{"compound": "orthorhombic tantalum(V) nitride (001) covered by α-Bi2Ti4O11(201)", "method": "ML-r2SCAN+rVV10 with HSE06 band edges", "hole barrier from Bi2Ti4O11 into Ta3N5 [eV]": -1.7}
{"compound": "tetragonal Ca4Sb2O(001) covered by tetragonal lanthanum oxychloride (001)", "method": "ML-r2SCAN+rVV10 with HSE06 band edges", "hole barrier from LaOCl into Ca4Sb2O [eV]": -4.2}
{"compound": "trigonal thulium oxysulfide (0001) covered by ε-ZnO2H2(001), coincidence cell 3", "method": "ML-r2SCAN+rVV10 with HSE06 band edges", "remark": "4f levels left out", "hole barrier from ZnO2H2 into Tm2O2S [eV]": -1.8}
{"compound": "Fd-3m MgAl2O4(100) on P21/c La2Si2O7(011), fit 2", "method": "ML-r2SCAN+rVV10 with HSE06 band edges", "hole barrier from MgAl2O4 into La2Si2O7 [eV]": -0.9}
{"compound": "Cmc21 Bi2SiO5(100) on P21/c SrBiO3(10-1)", "method": "ML-r2SCAN+rVV10 with HSE06 band edges", "hole barrier from Bi2SiO5 into SrBiO3 [eV]": -1.5}
{"compound": "hexagonal gallium(II) sulfide (0001) covered by α-CdP2(100)", "method": "ML-r2SCAN+rVV10 with HSE06 band edges", "hole barrier from CdP2 into GaS [eV]": 1.3}
{"compound": "trigonal tin diselenide (0001) covered by monoclinic bismuth diselenide (10-1)", "method": "ML-r2SCAN+rVV10 with HSE06 band edges", "hole barrier from BiSe2 into SnSe2 [eV]": 0.8}
{"compound": "tetragonal copper gallium diselenide (110) covered by rhombohedral RbDyO2(10-11)", "method": "ML-r2SCAN+rVV10 with HSE06 band edges", "remark": "4f levels left out", "hole barrier from RbDyO2 into CuGaSe2 [eV]": -1.5}
{"compound": "cubic germanium(111) covered by cubic calcium selenide (100)", "method": "ML-r2SCAN+rVV10 with HSE06 band edges", "hole barrier from CaSe into Ge [eV]": -2.0}
{"compound": "I41/a CaMoO4(001) on R-3m CuGaO2(11-20)", "method": "ML-r2SCAN+rVV10 with HSE06 band edges", "hole barrier from CaMoO4 into CuGaO2 [eV]": -3.1}
{"compound": "chalcopyrite CaGeN2(100) covered by tetragonal boron arsenate (100)", "method": "ML-r2SCAN+rVV10 with HSE06 band edges", "hole barrier from BAsO4 into CaGeN2 [eV]": -3.0}
{"compound": "orthorhombic potassium niobate (010) covered by trigonal SrZn2As2(10-11)", "method": "ML-r2SCAN+rVV10 with HSE06 band edges", "hole barrier from SrZn2As2 into KNbO3 [eV]": 3.6}
{"compound": "orthorhombic lead bromide (101) covered by cubic barium telluride (100)", "method": "ML-r2SCAN+rVV10 with HSE06 band edges", "hole barrier from BaTe into PbBr2 [eV]": 2.0}
{"compound": "I4/mmm Rb2HgO2(110) on Cmce Bi2TeO6(010)", "method": "ML-r2SCAN+rVV10 with HSE06 band edges", "hole barrier from Rb2HgO2 into Bi2TeO6 [eV]": 0.2}
{"compound": "F-43m ZnTe(110) on F-43m GaAs(110)", "method": "ML-r2SCAN+rVV10 with HSE06 band edges", "hole barrier from ZnTe into GaAs [eV]": -0.3}
{"compound": "cubic SiGe(110) covered by cubic potassium bromide (100)", "method": "ML-r2SCAN+rVV10 with HSE06 band edges", "hole barrier from KBr into SiGe [eV]": -2.6}